Machine-learning estimates, not calculations

estimated HSE06 run on 4H-SiC in P63mc, Ge on C's site next to interstitial F finished: binding energy of the complex for Ge_C⁰ + Fᵢ⁺ -> (Ge_C–Fᵢ)⁺ (positive if bound) = 0.47 eV
ML-estimated HSE06 run on monoclinic ZrO₂ in P2₁/c, No. 14, O interstitial neighboring an Al-on-Zr substitution finished: binding energy of the complex for Fermi level at the host's own trapped hole's level (positive if bound) = 0.88 eV
ML-predicted HSE06 run on monoclinic HfO₂ in P2₁/c, No. 14, vacant Hf site neighboring a Cu-on-Hf substitution finished: binding energy of the complex for E_F = E_v + E_g/2 (positive if bound) = -0.5 eV
ML-predicted HSE06 run on Ge, interstitial O atom neighboring an interstitial Na atom finished: binding energy of the complex for Naᵢ⁺ + Oᵢ⁰ -> (Naᵢ–Oᵢ)⁺ (positive if bound) = 0.37 eV
ML-HSE06 run on alpha-Al₂O₃, Be-on-Al substitution neighboring an Ag-on-Al substitution finished: binding energy of the complex for Ag_Al⁰ + Be_Al⁰ -> (Ag_Al–Be_Al)⁰ (positive if bound) = 0.84 eV
ML-estimated HSE06 run on GaAs, Y-on-Ga substitution neighboring an Y-on-Ga substitution finished: binding energy of the complex for Y_Ga⁰ + Y_Ga⁰ -> (Y_Ga–Y_Ga)⁰ (positive if bound) = -0.1 eV
ML-HSE06 run on rhombohedral perovskite LaAlO₃, P-on-Al substitution neighboring a Ge-on-La substitution finished: binding energy of the complex for Ge_La⁻ + P_Al⁰ -> (Ge_La–P_Al)⁻ (positive if bound) = 0.84 eV
ML-estimated HSE06 run on α-quartz SiO₂, Ga-on-Si substitution neighboring an As-on-O substitution finished: binding energy of the complex for As_O⁰ + Ga_Si⁻ -> (As_O–Ga_Si)⁻ (positive if bound) = 0.66 eV
ML-predicted HSE06 run on zinc-blende SiGe in F-43m, O on Ge's site next to P on Si's site, an ordered alloy finished: binding energy of the complex for O_Ge⁰ + P_Si⁺ -> (O_Ge–P_Si)⁺ (positive if bound) = 1.05 eV
ML-predicted HSE06 run on diamond (C), interstitial Cl atom neighboring substitutional N finished: binding energy of the complex for neutral defects (positive if bound) = 3.5 eV
ML-HSE06 run on HfZrO₄ in Pc, No. 7, Hf interstitial neighboring an interstitial H atom, compositionally ordered alloy finished: binding energy of the complex for Hᵢ⁻ + Hfᵢ⁻ -> (Hᵢ–Hfᵢ)²⁻ (positive if bound) = 0.61 eV
ML-predicted HSE06 run on wurtzite BeO in P63mc, Ni on Be's site next to P on Be's site finished: binding energy of the complex for Ni_Be⁻ + P_Be⁰ -> (Ni_Be–P_Be)⁻ (positive if bound) = 1.83 eV
ML-HSE06 run on AlAs, interstitial Li atom neighboring a Be-on-Al substitution finished: binding energy of the complex for neutral defects (positive if bound) = 2.62 eV
estimated HSE06 run on CuAu-I ordered InGaAs₂, P-on-As substitution neighboring a Hf-on-Ga substitution, compositionally ordered alloy finished: binding energy of the complex for Hf_Ga⁺ + P_As⁰ -> (Hf_Ga–P_As)⁺ (positive if bound) = 0.06 eV
ML-HSE06 run on InGaZnO₄ in P2/m, No. 10, vacant Ga site neighboring an As-on-Zn substitution, compositionally ordered alloy finished: binding energy of the complex for As_Zn³⁺ + Va_Ga⁰ -> (As_Zn–Va_Ga)³⁺ (positive if bound) = 0.31 eV
ML-predicted HSE06 run on bixbyite In₂O₃, Y-on-In substitution neighboring a S-on-O substitution finished: binding energy of the complex for S_O⁶⁺ + Y_In⁰ -> (S_O–Y_In)⁶⁺ (positive if bound) = 0.08 eV